ML estimates (not simulated directly):

Rb3YTa2O8 in Cc | ML-r2SCAN | formation energy -2.90 eV per atom